Estimated by a model fitted to DFT

crystal & method & ideal work of separation [J/m2] \\
\hline
tetragonal CdZnTe$_{2}$ (100) [zincblende (110)]/orthorhombic Ba$_{5}$Sb$_{4}$ (201) stack & surrogate r²SCAN+rVV10 & 0.92 \\
cubic RuAl (100)/trigonal Sb$_{2}$Te (0001) stack & surrogate r²SCAN+rVV10 & 3.45 \\
cubic Si (100)/orthorhombic K$_{2}$Se$_{3}$ (010) stack & surrogate r²SCAN+rVV10 & 1.72 \\
Im-3m Na(110) on Cmcm Zr3AlN(001) & surrogate r²SCAN+rVV10 & 1.09 \\
rhombohedral InF$_{3}$ (10$\bar{1}$4)/orthorhombic GdAlO$_{3}$ (100) stack & surrogate r²SCAN+rVV10 & 3.11 \\
tetragonal Ta$_{2}$Se (001)/tetragonal La$_{2}$BiO$_{2}$ (103) stack & surrogate r²SCAN+rVV10 & 0.65 \\
Fd-3m LuRh2(100) on Pm-3m TmTl(100) & surrogate r²SCAN+rVV10 & 3.85 \\
tetragonal Hf$_{2}$Si (101)/hexagonal MoP (10$\bar{1}$0) stack & surrogate r²SCAN+rVV10 & 3.43 \\